Within ML-hybrid DFT (HSE06), O on As's site in SrMgAsF (space group P4/nmm) (remark: further charges may be stable) is found to have an ε(+1/0) − Ev of 2.1 eV.
amorphous Ga–Sb–Se (7 at.% Ga, 7 at.% Sb and 86 at.% Se) was studied in ML-r2SCAN+D3 (remark: a learned potential made the glass), where its estimated electronic gap not counting tail states equals 1.3 eV.